Q: What does ML-r²SCAN with HSE06 band edges give for an Au3Zn/diamond(111) Schottky junction (remark: this method failed a lab check)?
A: The Ec − EF at the interface is 4.16 eV.

Task: estimate the ML-r²SCAN with HSE06 band edges result for a TiAl2/Si(111) Schottky junction, with Mo segregation (remark: this method failed a lab check).
Answer: Ec − EF at the interface 0.40 eV